Rough figures, taken from calculations and perturbed at random

Q: What does approximate HSE06 hybrid DFT give for Si migration by the vacancy mechanism in Ga2O3 [C2/m] (β-phase, on Ga's site, paired with a vacancy of Ga, charge -2) (remark: r2SCAN's barrier changed by +0.40 eV from the smaller supercell to the larger, so it may not be converged in the cell's size)?
A: The 2D migration barrier in the (1 0 0) plane is 3.72 eV.